Compound, Method, Interfacial energy σ [J/m2]
Ti2In5/Ga2AsSb(110) Schottky contact, ML-r2SCAN, 0.66
ZrNi2Si2/InGaP2(001) Schottky contact, ML-r2SCAN, 0.59
Be/Cd2SeTe(001) Schottky contact, ML-r2SCAN, 1.49
ZrGa2/ZnO(000-1) Schottky contact, ML-r2SCAN, -1.99
Be/CdS(10-10) Schottky contact, ML-r2SCAN, 1.11
Ta/c-BN(110) Schottky contact, ML-r2SCAN, 2.98
HfGa3/GaAs(100) Schottky contact, ML-r2SCAN, 0.86
ZrB2/Si(111) Schottky contact, ML-r2SCAN, 1.71
LaRh3/ZnSe(001) Schottky contact, ML-r2SCAN, -0.67
WGe2/Ge(110) Schottky contact, ML-r2SCAN, 1.15
InBi/AlGaN2(10-10) Schottky contact, ML-r2SCAN, 1.69
PdTe/CdTe(001) Schottky contact, ML-r2SCAN, 0.59
GdSi on O-terminated diamond(001), ML-r2SCAN, -3.95
VPt2/c-BN(110) Schottky contact, ML-r2SCAN, 3.77
Os/AlGaN2(000-1) Schottky contact, ML-r2SCAN, 3.02
Pt2Ge/AlGaN2(0001) Schottky contact, ML-r2SCAN, 1.09
La3In/AlGaAs2(001) Schottky contact, ML-r2SCAN, -2.11
Sb/c-BN(110) Schottky contact, ML-r2SCAN, 3.42
NbPtSi/InAs(100) Schottky contact, ML-r2SCAN, 1.19
W on AlAs(110), ML-r2SCAN, 2.07
ZrRu2/InAs(100) Schottky contact, ML-r2SCAN, 0.34
PdSn/AlAs(110) Schottky contact, ML-r2SCAN, 0.93
α-FeSi2/ZnS(110) Schottky contact, ML-r2SCAN, 1.79
Pd/O-terminated diamond(100) Schottky contact, ML-r2SCAN, 0.22